Rough figures, taken from calculations and perturbed at random

Compound, System, Theory, Remark, Result
ZrO2, "Ga interstitial [+3], monoclinic", approximate r2SCAN, -, kinetic barrier to long-range diffusion (within the (1 0 0) plane) 2.05 eV
zinc-blende ZnTe, +1 state of mobile interstitial Br, approximate r2SCAN, "The final single points moved r2SCAN's barrier by -0.15 eV, so it depends on the k-points, or on which electronic state a run finds", hopping barrier for long-range diffusion (in all three dimensions) 0.68 eV